Estimates, from a fitted model

ML-estimated index n:
C0.92S0.08 2.3
FeMoRhO6 2.8
In0.01Ga0.99N 2.3
Eu2MnClF7 1.6
V(SO3)F 1.9
AgH4OF3 1.4
AgPrTe2 3.5
IrI3 3.0
OIF3 1.7
K2NaNO3 1.3
Ca0.96Er0.04F2.024 (space group No. 225) 1.4
Cd(YH3)2Br2 2.1
HoCrWS6 3.3
Ca1.03Mn0.84Cu0.023Mg0.092Fe0.015C2O6 1.7
Pb0.73Cd0.27Cl2 2.1
Sr3AsN 2.9